ML-r2SCAN+rVV10 gives AlLa3Te (space group Pnma) a DOS(E_F) of 0.64 per eV per atom.
ML-GGA-PBEsol predicts that Nb2Ti (space group P6222) has a DOS(E_F) of 1.49 per eV per atom.